# ML estimates for real and hypothetical materials

crystal & method & remark & result \\
\hline
non-crystalline Ga-As-Si-Se (20 at.% As, 8 at.% Si and 6 at.% Se, balance Ga) & ML-r2SCAN+D3 & a learned potential made the glass & predicted energy gap excluding band tails 1.63 eV \\
a-Ga-Ge (24 at.% Ge, balance Ga) & ML-r2SCAN+D3 & a learned potential made the glass & predicted energy gap excluding band tails 1.64 eV \\
non-crystalline Al-La-O (cation ratio Al:La = 52:48) & ML-r²SCAN & a learned potential made the glass & predicted bandgap with tail states 4.06 eV \\
non-crystalline strontium silicon tantalum oxide (Si/(Sr+Si+Ta) = 0.3, Ta/(Sr+Si+Ta) = 0.09) & ML-r²SCAN & a learned potential made the glass & predicted bandgap with tail states 3.98 eV \\
non-crystalline ScSiTiON (22.6 at.% Sc, 15.8 at.% Si, 1.2 at.% Ti, 45.3 at.% O and 15.1 at.% N) & ML-HSE & a learned potential made the glass & predicted bandgap with tail states 4.02 eV \\
non-crystalline Ge-Te-S (36 at.% Te and 27 at.% S, balance Ge) & ML-HSE & a learned potential made the glass & predicted energy gap excluding band tails 1.58 eV \\
non-crystalline Sb-Ge-As (24 at.% Ge and 10 at.% As, balance Sb) & ML-r2SCAN+D3 & a learned potential made the glass & predicted energy gap excluding band tails 1.05 eV \\
amorphous Sb22Ga16As4S58 & ML-r2SCAN+D3 & a learned potential made the glass & predicted energy gap excluding band tails 1.79 eV \\
non-crystalline Ga-Sb-Te-Si (26 at.% Sb, 7 at.% Te and 6 at.% Si, balance Ga) & ML-HSE & a learned potential made the glass & predicted energy gap excluding band tails 1.55 eV \\
non-crystalline Ge-Ga-Te-Sb (14 at.% Ga, 14 at.% Te and 13 at.% Sb, balance Ge) & ML-r2SCAN+D3 & a learned potential made the glass & predicted energy gap excluding band tails 1.24 eV \\
non-crystalline AlYON (28.1 at.% Al, 13.2 at.% Y, 52.3 at.% O and 6.5 at.% N) & ML-r²SCAN & a learned potential made the glass & predicted bandgap with tail states 3.52 eV \\
non-crystalline S-Si (21 at.% Si, balance S) & ML-HSE & a learned potential made the glass & predicted energy gap excluding band tails 3.63 eV \\